Estimates for ideal, clean interfaces

- monoclinic Nb2Se (100) on orthorhombic Nb5B6 (010): estimated r2SCAN+rVV10 work of separation 3.37 J/m²
- rutile-type IrO2 (100) on cubic Rb2Se (110): estimated r2SCAN+rVV10 (remark: this method failed a lab check: work of separation) work of separation 1.22 J/m²
- cubic Mg2Sn (110) on rhombohedral NaHF2 (01-12): estimated r2SCAN+rVV10 work of separation 0.7 J/m²
- orthorhombic CuTe (001) on orthorhombic Nb2B3 (010): estimated r2SCAN+rVV10 work of separation 2.04 J/m²
- Au (001)–B-terminated ScB2 (0001) interface: estimated r2SCAN+rVV10 (remark: this method has passed no lab check, and failed one on pairs that react) work of separation 3.07 J/m²
- orthorhombic V3B4 (112) on hexagonal MgB2 (0001): estimated r2SCAN+rVV10 work of separation 4.75 J/m²
- P4/mmm PdHg(101) on Pnma Ca2Si(100): estimated r2SCAN+rVV10 (remark: this method failed a lab check: work of separation) work of separation 1.44 J/m²
- Fm-3m Cu(110) on I-42d CuInTe2(110): estimated r2SCAN+rVV10 (remark: this method failed a lab check: work of separation) work of separation 1.73 J/m²
- Ce (111)–IrO2 (110) interface: estimated r2SCAN+rVV10 (remark: this method has passed no lab check, and failed one on pairs that react) work of separation 5.27 J/m²
- Im-3m Ta(100) on Imma BaAg2(011): estimated r2SCAN+rVV10 work of separation 1.85 J/m²
- hexagonal NbB2 (0001) on D03 LaMg3 (110): estimated r2SCAN+rVV10 work of separation 3.36 J/m²
- Pnma Nb2C(201) on P42/mnm ZnF2(100): estimated r2SCAN+rVV10 (remark: this method failed a lab check: work of separation) work of separation 1.86 J/m²